Surrogate-model predictions

Q: What does ML-r2SCAN give for the +2 state of interstitial N atoms in 4H-SiC?
A: The hopping barrier for long-range diffusion is 2.2 eV.